The numbers that follow are not calculations or measurements: all are machine-learned estimates of what the specified method would give. Some random noise has been added.

With ML-predicted HSE06 hybrid DFT, the Eb (positive = bound) for neutral pair from neutral constituents for a complex of In on a lattice site and vanadium on a lattice site in α-Ge is about 0.8 eV.
Applied to Ba on Ge's site next to interstitial Ag in diamond-cubic Ge (Fd-3m), ML-predicted HSE06 hybrid DFT gives the binding energy (positive if they attract) (between neutral defects) as 2.1 eV.
Result for C on Ge's site next to Cr on Ge's site in diamond-cubic Ge (Fd-3m), ML-predicted HSE06 hybrid DFT level, pair binding energy (neutral pair from neutral constituents, positive means attraction): 0.9 eV.
For a single Na interstitial added to a vacancy with three Ge on neighbouring lattice sites in Si (remark: all defects neutral), we find the ML-predicted HSE06 hybrid DFT interstitial trapping energy to be 2.3 eV.
